Task: estimate the ML-r²SCAN result for the (111) surface of HfC (Fm-3m).
Answer: adsorption energy of F by r2SCAN -2.77 eV

Q: What does ML-RPBE give for tetragonal Cu2SrSi2 (103) (I4/mmm, no. 139)?
A: The adsorption energy of C by RPBE is 3.16 eV.

Task: estimate the ML model of the study of adsorption in HSE06 (starting from r²SCAN's structures) result for cubic Y4Ca11Sb6N4 (110) (F-43m, no. 216).
Answer: adsorption energy of C by HSE06 2.73 eV

Task: estimate the ML-r²SCAN result for hexagonal Zn3Ni2Ca (0001) (P6/mmm, no. 191).
Answer: adsorption energy of H by r2SCAN -0.67 eV

Task: estimate the ML model of the study of adsorption in HSE06+D4 (starting from r²SCAN's structures) result for orthorhombic AgIrS (011) (Pnma, no. 62).
Answer: adsorption energy of S by HSE06+D4 -0.92 eV

Task: estimate the ML-RPBE result for rhombohedral Co9MgLa2 (01-18) (R3m, no. 160).
Answer: adsorption energy of H by RPBE -0.58 eV

Q: What does ML-RPBE give for the (100) surface of LaMnFeP2 (I-4m2)?
A: The adsorption energy of CO by RPBE is -1.37 eV.

Task: estimate the ML-RPBE result for the (110) surface of ScZrPd2 (Fm-3m).
Answer: adsorption energy of OH by RPBE -1.75 eV

Task: estimate the ML model of the study of adsorption in HSE06+D4 (starting from r²SCAN+rVV10's structures) result for triclinic C9H17NO3 (10-3) (P-1, no. 2).
Answer: adsorption energy of CO by HSE06+D4 -0.16 eV

Q: What does ML-RPBE give for hexagonal ZrRuTe2 (0001) (P-6m2, no. 187)?
A: The adsorption energy of H by RPBE is -0.42 eV.

Q: What does ML-RPBE give for monoclinic Sn3RhLa2 (001) (Cm, no. 8)?
A: The adsorption energy of C by RPBE is 3.02 eV.

Task: estimate the ML-BEEF-vdW, on RPBE's structures result for rhombohedral Co3Ga4InNb3Mn8 (0001) (R3m, no. 160).
Answer: adsorption energy of OOH by BEEF-vdW 2.65 eV

Task: estimate the ML-BEEF-vdW, on RPBE's structures result for trigonal Al7Mn5Zr (01-11) (P321, no. 150).
Answer: adsorption energy of H by BEEF-vdW -0.54 eV

Task: estimate the ML model of the study of adsorption in HSE06+D4 (starting from r²SCAN+rVV10's structures) result for the (11-21) surface of LuPtPb (P-62m).
Answer: adsorption energy of O by HSE06+D4 -1.36 eV

Q: What does an ML model of the study of adsorption in HSE06+D4 (starting from r²SCAN's structures) give for tetragonal SnGaAu (001) (P4/nmm, no. 129)?
A: The adsorption energy of H by HSE06+D4 is 0.35 eV.

Q: What does ML-RPBE give for tetragonal GaZrY2N (312) (P4/mmm, no. 123)?
A: The adsorption energy of O by RPBE is -3.09 eV.